Surrogate-model predictions

When tetragonal PtS(101)/SnSe(010) [Cmcm] is calculated with ML-r²SCAN+rVV10, the work of separation is 0.7 J/m².
When tetragonal CrO2(110)/hexagonal Hf(0001) is calculated with ML-r²SCAN+rVV10, the work of separation is 4.82 J/m².
We ran ML-r²SCAN+rVV10 on B2 NdCd(100)/hexagonal Mg(0001) and found that its work of separation is 1.53 J/m².
When cubic CoSi(110)/cubic HoTe(100) is calculated with ML-r²SCAN+rVV10, the work of separation is 1.74 J/m².